Output of a DFT surrogate (not simulated directly).

TiSe2(0001)/CdSiAs2(110), fit 2 by ML-r2SCAN+rVV10 with HSE06 band edges (remark: this method failed a lab check) -> n-type SBH 1.18 eV
Hf3Ge2(110)/PbZrO3(100) by ML-r2SCAN+rVV10 with HSE06 band edges (remark: this method failed a lab check) -> n-type SBH 1.46 eV